Estimated by a model fitted to DFT

CdCN2(01-12) (R-3m)/LiBr(100) (Fm-3m)
functional: surrogate r2SCAN+rVV10
work of separation: 0.37 J m-2

Cmcm TaB(010) on P4/nmm NdOCl(001)
functional: surrogate r2SCAN+rVV10
remark: this method failed a lab check: work of separation
work of separation: 1 J m-2

ScTaO4(110) (P2/c)/BN(110) (F-43m)
functional: surrogate r2SCAN+rVV10
work of separation: 1.75 J m-2

TaAs(101) (I41md)/MoSi2(001) (I4/mmm)
functional: surrogate r2SCAN+rVV10
work of separation: 2.82 J m-2

Bi4Se3(0001) (R-3m)/VRh3(100) (Pm-3m)
functional: surrogate r2SCAN+rVV10
work of separation: 2.75 J m-2

LaRh(010) (Cmcm)/BaMoO3(111) (Pm-3m)
functional: surrogate r2SCAN+rVV10
work of separation: 2.28 J m-2

I41/amd Mo2N(101) on Fm-3m NiSi2(111)
functional: surrogate r2SCAN+rVV10
work of separation: 4.28 J m-2

Co(110) (Fm-3m)/MgNb2O6(010) (Pbcn)
functional: surrogate r2SCAN+rVV10
remark: this method failed a lab check: work of separation
work of separation: 1.58 J m-2

TiS3(10-1) (P21/m)/Si(100) (Fd-3m)
functional: surrogate r2SCAN+rVV10
work of separation: 1.56 J m-2

NbN(10-10) (P-6m2)/Cu2O(110) (Pn-3m)
functional: surrogate r2SCAN+rVV10
remark: this method failed a lab check: work of separation
work of separation: 1.39 J m-2

P6/mmm MgB2(10-10) on C2/m CuNbO3(110)
functional: surrogate r2SCAN+rVV10
remark: this method failed a lab check: work of separation
work of separation: 2.81 J m-2

I-4 Ni3P(110) on Fd-3m Ti2C(100)
functional: surrogate r2SCAN+rVV10
work of separation: 3.86 J m-2

Pd(111) (Fm-3m)/Pt2Si3(10-10) (P63/mmc)
functional: surrogate r2SCAN+rVV10
work of separation: 3.74 J m-2

YCo5(0001) (P6/mmm)/NbAs2(001) (C2/m)
functional: surrogate r2SCAN+rVV10
work of separation: 3.55 J m-2

I4/mmm NbGa3(101) on Cmcm ScGe2(010)
functional: surrogate r2SCAN+rVV10
work of separation: 2.5 J m-2

MgB2(10-10) (P6/mmm)/LiGa(110) (Fd-3m)
functional: surrogate r2SCAN+rVV10
work of separation: 2.4 J m-2

K3Sb(0001) (P63/mmc)/BaAl2O4(0001) (P6322)
functional: surrogate r2SCAN+rVV10
work of separation: 0.91 J m-2

F-43m CdS(110) on Fddd Ag2SO4(011)
functional: surrogate r2SCAN+rVV10
work of separation: 0.95 J m-2

Cs2GeF6(110) (Fm-3m)/InAs(110) (F-43m)
functional: surrogate r2SCAN+rVV10
work of separation: 0.31 J m-2

Cs(110) (Im-3m)/GeTe(11-20) (R3m)
functional: surrogate r2SCAN+rVV10
remark: this method failed a lab check: work of separation
work of separation: 0.76 J m-2

P4/nmm TaMoN(001) on Pm-3n W(100)
functional: surrogate r2SCAN+rVV10
work of separation: 3.59 J m-2

interface between CuAu(101) and AlN(11−20)
functional: surrogate r2SCAN+rVV10
remark: this method failed its lab check
work of separation: 1.75 J m-2

interface between Ag(001) and WB(110)
functional: surrogate r2SCAN+rVV10
remark: this method has passed no lab check, and failed one on pairs that react
work of separation: 2.18 J m-2

Fm-3m Rh(100) on P63/mmc Sm(0001)
functional: surrogate r2SCAN+rVV10
work of separation: 4.69 J m-2

interface between Ag(111) and YF3(010)
functional: surrogate r2SCAN+rVV10
remark: this method failed a lab check: a work of adhesion's change between two substrates
work of separation: 0.39 J m-2

V8N(100) (P42/mnm)/Zn2SnO4(010) (Imma) [spinel (110)]
functional: surrogate r2SCAN+rVV10
remark: this method failed a lab check: work of separation
work of separation: 4.44 J m-2

P3221 SiO2(10-10) on Fm-3m Rb2S(111)
functional: surrogate r2SCAN+rVV10
work of separation: 1.06 J m-2

Pm-3m ZrRu(111) on Pnma BaCu2S2(001)
functional: surrogate r2SCAN+rVV10
remark: this method failed a lab check: work of separation
work of separation: 3.46 J m-2

CuAu(101) (P4/mmm)/Cu2CdSnS4(001) (I-42m)
functional: surrogate r2SCAN+rVV10
remark: this method failed a lab check: work of separation
work of separation: 0.95 J m-2

Co(111) (Fm-3m)/CsAu(110) (Pm-3m)
functional: surrogate r2SCAN+rVV10
remark: this method failed a lab check: work of separation
work of separation: 1.23 J m-2

CoAl(100) (Pm-3m)/ZrO2(110) (Fm-3m)
functional: surrogate r2SCAN+rVV10
remark: this method failed a lab check: work of separation
work of separation: 2.52 J m-2

ZrTe(10-11) (P-6m2)/ZrB12(110) (Fm-3m)
functional: surrogate r2SCAN+rVV10
work of separation: 3.47 J m-2